orthorhombic Y13U3 in Amm2 | ML-r2SCAN | spin polarisation at Fermi level 6 %
rhombohedral Mg6Ge7 in R-3m | ML-r2SCAN | interband ε2 (0.5 eV) 86
tetragonal La2YVC in P4/mmm | ML-r2SCAN | reflectance (633 nm) 54.3 %
orthorhombic La2LiSbSe5 in Pnma | ML-r2SCAN, of the electrons alone, at long wavelengths | birefringence 0.190